compound & functional & remark & electron injection barrier [eV] \\
\hline
monolayer ZrS3 on Nb(110) & ML-r2SCAN+rVV10 with HSE06 band edges & this method failed a lab check & 0.0 \\
monolayer PdSe$_2$ on a NbSe$_2$ electrode & ML-r2SCAN+rVV10 with HSE06 band edges & this method failed a lab check & 1.7 \\
monolayer SnSe on a TaC(100) electrode & ML-r2SCAN+rVV10 with HSE06 band edges & this method failed a lab check & 0.4 \\
monolayer SnO on Ni(110) & ML-r2SCAN+rVV10 with HSE06 band edges & this method failed a lab check & 2.0 \\
monolayer GeSe on Cu(111) & ML-r2SCAN+rVV10 with HSE06 band edges & this method failed a lab check & 0.9 \\
monolayer α-In2Se3 (octahedral In down) on ZrSiS & ML-r2SCAN+rVV10 with HSE06 band edges & this method failed a lab check & -0.2 \\
monolayer α-In$_2$Se$_3$ (tetrahedral In down) on a VSe$_2$ electrode & ML-r2SCAN+rVV10 with HSE06 band edges & this method failed a lab check & 1.1 \\
monolayer h-BN on a TaC(100) electrode & ML-r2SCAN+rVV10 with HSE06 band edges & this method failed a lab check & 2.0 \\
monolayer h-BN on a Ru(0001) electrode & ML-r2SCAN+rVV10 with HSE06 band edges & this method failed a lab check & 2.9 \\
monolayer MoSi$_2$N$_4$ on a ZrC(100) electrode & ML-r2SCAN+rVV10 with HSE06 band edges & this method failed a lab check & 0.2 \\
monolayer WSSe (Se side down) on a Zr(0001) electrode & ML-r2SCAN+rVV10 with HSE06 band edges & this method failed a lab check & 0.7 \\
monolayer WSe$_2$ on a CuZn(110) electrode & ML-r2SCAN+rVV10 with HSE06 band edges & this method failed a lab check & 0.7 \\
monolayer PtTe$_2$ on a ZrSiS electrode & ML-r2SCAN+rVV10 with HSE06 band edges & this method failed a lab check & 0.8 \\
monolayer GeS on an As(0001) electrode & ML-r2SCAN+rVV10 with HSE06 band edges & this method failed a lab check & 1.3 \\
monolayer WSSe (S side down) on a V(100) electrode & ML-r2SCAN+rVV10 with HSE06 band edges & this method failed a lab check & 1.0 \\
monolayer SnSe2 on Zn(0001) & ML-r2SCAN+rVV10 with HSE06 band edges & this method failed a lab check & 0.1 \\
monolayer BiOCl on a HfN(100) electrode & ML-r2SCAN+rVV10 with HSE06 band edges & this method failed a lab check & -0.8 \\
monolayer GaTe on a Ni(100) electrode & ML-r2SCAN+rVV10 with HSE06 band edges & this method failed a lab check & 0.8 \\
monolayer PbI$_2$ on an Au(100) electrode & ML-r2SCAN+rVV10 with HSE06 band edges & this method failed a lab check & 0.2 \\
monolayer BiOCl on a ZrSiTe electrode & ML-r2SCAN+rVV10 with HSE06 band edges & this method failed a lab check & 0.2 \\
monolayer InSe on a Bi(0001) electrode & ML-r2SCAN+rVV10 with HSE06 band edges & this method failed a lab check & 0.3 \\
monolayer HfSe2 on Cd(0001) & ML-r2SCAN+rVV10 with HSE06 band edges & this method failed a lab check & 0.2 \\
monolayer GaTe on NiTe2 & ML-r2SCAN+rVV10 with HSE06 band edges & this method failed a lab check & 0.9 \\
monolayer PtSe$_2$ on a NiTe$_2$ electrode & ML-r2SCAN+rVV10 with HSE06 band edges & this method failed a lab check & 0.7 \\
monolayer α-In$_2$Se$_3$ (octahedral In down) on a Rh(100) electrode & ML-r2SCAN+rVV10 with HSE06 band edges & this method failed a lab check & -0.1 \\
monolayer ZrNCl on a Pt$_3$Sn(111) electrode & ML-r2SCAN+rVV10 with HSE06 band edges & this method failed a lab check & 0.4 \\
monolayer α-In$_2$Se$_3$ (octahedral In down) on a HfN(100) electrode & ML-r2SCAN+rVV10 with HSE06 band edges & this method failed a lab check & -0.4 \\
monolayer PdSe2 on In(001) & ML-r2SCAN+rVV10 with HSE06 band edges & this method failed a lab check & 0.7 \\
monolayer SnS$_2$ on an In(001) electrode & ML-r2SCAN+rVV10 with HSE06 band edges & this method failed a lab check & 0.2 \\
monolayer MoSSe (S side down) on As(0001) & ML-r2SCAN+rVV10 with HSE06 band edges & this method failed a lab check & 0.2 \\
monolayer ZrS$_3$ on a NbSe$_2$ electrode & ML-r2SCAN+rVV10 with HSE06 band edges & this method failed a lab check & 1.1 \\
monolayer antimonene on a V(110) electrode & ML-r2SCAN+rVV10 with HSE06 band edges & this method failed a lab check & 0.8 \\